Surrogate-model predictions

formula  case  functional  energy barrier for diffusion (excluding formation) [eV]
α-quartz SiO2  interstitial B atoms in charge state 0  ML-r2SCAN  2.07